# Properties predicted by machine learning for materials that may not exist

According to ML-DFT (r2SCAN), monoclinic Mn₄OF (P2/m, #10) has a predicted bandgap of 0.00 eV.
At the ML-DFT (r2SCAN) level, amorphous Ni65Hf21P14 (remark: a learned potential made the glass) shows a density (d) of 10.41 g/cm³.
At the ML-DFT (r2SCAN) level, Sc6CuSn3Pd2Au12 (Pmmn) shows an E_form of -0.67 eV per atom.
According to ML-r2SCAN+rVV10 with HSE06 band edges, the CaO (001)–W (110) interface has an electron Schottky barrier of 2.02 eV.